Machine-learning estimates, not calculations

Q: What does ML-predicted r2SCAN+rVV10 give for hexagonal NbN(10-12) deposited on NbO(100)?
A: The ideal work of separation is 4.79 J/m2.

Task: estimate the ML-predicted r2SCAN+rVV10 result for TaIrTe4(001) deposited on BaSnO3(110) (remark: this method failed a lab check: work of separation).
Answer: ideal work of separation 0.44 J/m2

Task: estimate the ML-predicted r2SCAN+rVV10 result for Pnma NiGe(001) on I41md TaAs(001).
Answer: ideal work of separation 3.71 J/m2

Task: estimate the ML-predicted r2SCAN+rVV10 result for Au(001) on top of orthorhombic perovskite-type LaScO3(100) (remark: this method failed a lab check: a work of adhesion's change between two substrates).
Answer: ideal work of separation 1.07 J/m2

Task: estimate the ML-predicted r2SCAN+rVV10 result for Ta3B2(100) deposited on MgPd(100).
Answer: ideal work of separation 4.61 J/m2

Task: estimate the ML-predicted r2SCAN+rVV10 result for CuPd(110) on TaN-ended Ta2N(11−21) (ε-Fe2N structure) (remark: this method has passed no lab check, and failed one on pairs that react).
Answer: ideal work of separation 3.94 J/m2

Task: estimate the ML-predicted r2SCAN+rVV10 result for Nb3Al2C(110) deposited on Hf3Si2(110).
Answer: ideal work of separation 4.45 J/m2

Task: estimate the ML-predicted r2SCAN+rVV10 result for tetragonal GeO2(101) deposited on BaI2(001).
Answer: ideal work of separation 0.48 J/m2

Task: estimate the ML-predicted r2SCAN+rVV10 result for Ac(111) deposited on CuBS2(101) (remark: this method failed a lab check: work of separation).
Answer: ideal work of separation 1.95 J/m2

Q: What does ML-predicted r2SCAN+rVV10 give for hexagonal Co(10-11) deposited on KCl(110) (remark: this method failed a lab check: work of separation)?
A: The ideal work of separation is 0.58 J/m2.

Q: What does ML-predicted r2SCAN+rVV10 give for Ir2P(110) deposited on CuGaSe2(110) (remark: this method failed a lab check: work of separation)?
A: The ideal work of separation is 1.81 J/m2.

Task: estimate the ML-predicted r2SCAN+rVV10 result for ZnGeP2(101) deposited on monoclinic Al2O3(100).
Answer: ideal work of separation 0.35 J/m2